Machine-learning estimates, not calculations

Compound	Theory	Remark	Work of separation [J/m²]
WN(10-12)/NaBr(110) interface	ML-estimated r2SCAN+rVV10	this method failed a lab check: work of separation	1.07
F-43m AlSb(110) on R-3m RbSmO2(10-14)	ML-estimated r2SCAN+rVV10	-	0.72
BaNb4O6(100)/Ti3AlN(100) interface	ML-estimated r2SCAN+rVV10	-	4.32
ZrSe3(001)/Ca3PN(110) interface	ML-estimated r2SCAN+rVV10	-	0.98